Values estimated by a neural network for possibly hypothetical materials (not first-principles results):

## non-crystalline Co-P-Mo (32 at.% P and 4 at.% Mo, balance Co)
ML-DFT-r2SCAN results
remark: a learned potential made the glass
E_form: -0.24 eV per atom

## amorphous Ga29In13Se58
ML-r2SCAN+rVV10 results
remark: a learned potential made the glass
E_form: -0.61 eV per atom

## amorphous Fe74B23Al3
ML-DFT-r2SCAN results
remark: a learned potential made the glass
E_form: 0.00 eV per atom

## aluminum hafnium calcium oxide glass (Hf/(Al+Hf+Ca) = 0.42, Ca/(Al+Hf+Ca) = 0.14)
ML-r2SCAN+rVV10 results
remark: a learned potential made the glass
E_form: -3.49 eV per atom

## amorphous In84Sn10Al6 oxide
ML-r2SCAN+rVV10 results
remark: a learned potential made the glass
E_form: -1.86 eV per atom

## tantalum germanium tungsten oxide glass (Ge/(Ta+Ge+W) = 0.25, W/(Ta+Ge+W) = 0.12)
ML-r2SCAN+rVV10 results
remark: a learned potential made the glass
E_form: -2.62 eV per atom

## amorphous La52Si23Hf14Zr11 oxide
ML-r2SCAN+rVV10 results
remark: a learned potential made the glass
E_form: -3.61 eV per atom

## tantalum lutetium hafnium oxide glass (Lu/(Ta+Lu+Hf) = 0.24, Hf/(Ta+Lu+Hf) = 0.17)
ML-r2SCAN+rVV10 results
remark: a learned potential made the glass
E_form: -3.32 eV per atom

## Ti-S-Te-P glass (39 at.% S, 10 at.% Te and 6 at.% P, balance Ti)
ML-r2SCAN+rVV10 results
remark: a learned potential made the glass
E_form: -1.08 eV per atom

## indium germanium oxide glass (Ge/(In+Ge) = 0.34)
ML-r2SCAN+rVV10 results
remark: a learned potential made the glass
E_form: -1.78 eV per atom

## Ge-Se-Li-In glass (30 at.% Se, 28 at.% Li and 8 at.% In, balance Ge)
ML-r2SCAN+rVV10 results
remark: a learned potential made the glass
E_form: -0.46 eV per atom

## lanthanum gallium niobium oxide glass (Ga/(La+Ga+Nb) = 0.37, Nb/(La+Ga+Nb) = 0.18)
ML-r2SCAN+rVV10 results
remark: a learned potential made the glass
E_form: -3.00 eV per atom

## S-Si-Se glass (10 at.% Si and 6 at.% Se, balance S)
ML-r2SCAN+rVV10 results
remark: a learned potential made the glass
E_form: -0.12 eV per atom

## zinc gallium boron oxide glass (Ga/(Zn+Ga+B) = 0.19, B/(Zn+Ga+B) = 0.15)
ML-r2SCAN+rVV10 results
remark: a learned potential made the glass
E_form: -1.82 eV per atom

## amorphous Fe54Co16Zr22Ta8
ML-DFT-r2SCAN results
remark: a learned potential made the glass
E_form: 0.04 eV per atom

## amorphous Si82N12O6 at 2.511 g/cm³
ML-r2SCAN+rVV10 results
remark: a learned potential made the glass
E_form: -0.22 eV per atom

## amorphous Ni33B42Ti25
ML-DFT-r2SCAN results
remark: a learned potential made the glass
E_form: -0.42 eV per atom

## amorphous Ni53B29P18
ML-DFT-r2SCAN results
remark: a learned potential made the glass
E_form: -0.18 eV per atom

## TaLaBON glass (19.7 at.% Ta, 11 at.% La, 5.8 at.% B, 41.2 at.% O and 22.2 at.% N)
ML-r2SCAN+rVV10 results
remark: a learned potential made the glass
E_form: -2.56 eV per atom

## amorphous Pb28Fe12Te48Se12
ML-r2SCAN+rVV10 results
remark: a learned potential made the glass
E_form: -0.17 eV per atom

## hafnium lutetium aluminum zirconium oxide glass (Lu/(Hf+Lu+Al+Zr) = 0.3, Zr/(Hf+Lu+Al+Zr) = 0.19, Al/(Hf+Lu+Al+Zr) = 0.18)
ML-r2SCAN+rVV10 results
remark: a learned potential made the glass
E_form: -3.66 eV per atom

## Si-Se-Ge glass (39 at.% Se and 22 at.% Ge, balance Si)
ML-r2SCAN+rVV10 results
remark: a learned potential made the glass
E_form: -0.10 eV per atom

## zirconium tantalum bismuth gallium oxide glass (Ta/(Zr+Ta+Bi+Ga) = 0.33, Bi/(Zr+Ta+Bi+Ga) = 0.2, Ga/(Zr+Ta+Bi+Ga) = 0.06)
ML-r2SCAN+rVV10 results
remark: a learned potential made the glass
E_form: -2.97 eV per atom

## H-C-Zr glass (38 at.% C and 14 at.% Zr, balance H, 2.234 g/cc)
ML-r2SCAN+rVV10 results
remark: a learned potential made the glass
E_form: -0.08 eV per atom